ML-r2SCAN+rVV10 predicts that Sr2La6Ge2P2N (P21/m) has an interband ε2 (2 eV) of 10.1.